Surrogate-model predictions

Crystal	Space group	Case	Theory	Migration barrier [eV]
tetragonal TiSrO3	No. 140	oxygen-vacancy-assisted migration of oxygen-site nitrogen, tetragonal, charge state -1	ML-DFT-HSE06	2.31
cubic Si	No. 227	interstitial manganese (Mn_i) diffusion, diamond-cubic, charge state +2	surrogate DFT-r2SCAN	0.76
cubic TaC	No. 225	carbon-vacancy-assisted migration of carbon-site niobium, rock-salt	surrogate DFT-r2SCAN	4.57
cubic NiSi2	No. 225	silicon-vacancy-assisted migration of silicon-site magnesium, fluorite-type	ML-estimated DFT-r2SCAN	2.2